orthorhombic Sr2Na10KI3O18 (#64)
functional: ML-r2SCAN+SOC
conduction-band spin-splitting coefficient α: 0.0000 eV Å

orthorhombic NbZn2BO6 (#62)
functional: ML-r2SCAN+SOC
conduction-band spin-splitting coefficient α: 0.0000 eV Å

K6Ce3H8I4Cl6 (R3m)
functional: ML-r2SCAN+SOC
conduction-band spin-splitting coefficient α: 0.0954 eV Å

rhombohedral K3RbCs4Cl8 (#166)
functional: ML-r2SCAN+SOC
conduction-band spin-splitting coefficient α: 0.0000 eV Å

tetragonal ScMgCsSe2S (#100)
functional: ML-r2SCAN+SOC
conduction-band spin-splitting coefficient α: 0.0752 eV Å

C5H8N3S (P-1)
functional: ML-r2SCAN+SOC
conduction-band spin-splitting coefficient α: 0.0000 eV Å

C14H10ClIO3Ta (P-1)
functional: ML-r2SCAN+SOC
conduction-band spin-splitting coefficient α: 0.0000 eV Å

monoclinic IrI4 (#12)
functional: ML-r2SCAN+SOC
conduction-band spin-splitting coefficient α: 0.0000 eV Å